# Output of a DFT surrogate for real and hypothetical materials (not first-principles results)

With ML-r2SCAN, we obtain for a CdTc gate electrode on a-HfO2 (remark: a learned potential made the glass) a work of adhesion Wad for rigid separation of 0.69 J m⁻². Calculations on largely disordered Ti3Zn on amorphous Al2O3 with 7 O/nm² between them with ML-r2SCAN (remark: a learned potential made the glass) yield a work of adhesion Wad for rigid separation of 2.62 J m⁻². Calculations on Zr3In on amorphous ZrO2 with 4.5 O/nm² between them with ML-r2SCAN (remark: a learned potential made the glass) yield a work of adhesion Wad for rigid separation of 3.78 J m⁻². Calculations on a Mg3Nb gate electrode on a-HfO2, with 4.5 interfacial O atoms per nm² with ML-r2SCAN (remark: a learned potential made the glass) yield a work of adhesion Wad for rigid separation of 3.02 J m⁻². With ML-r2SCAN, we obtain for a Be3Ga gate electrode on a-HfSiO4 (remark: a learned potential made the glass) a work of adhesion Wad for rigid separation of 1.71 J m⁻². With ML-r2SCAN, we obtain for a Ga3W gate electrode on a-HfSiO4 (remark: a learned potential made the glass) a work of adhesion Wad for rigid separation of 0.37 J m⁻². With ML-r2SCAN, we obtain for a largely disordered Mn3Pt gate electrode on a-Al2O3, with 4.5 interfacial O atoms per nm² (remark: a learned potential made the glass) a work of adhesion Wad for rigid separation of 2.11 J m⁻². Calculations on a Pt3La gate electrode on a-ZrO2 with ML-r2SCAN (remark: a learned potential made the glass) yield a work of adhesion Wad for rigid separation of 2.52 J m⁻².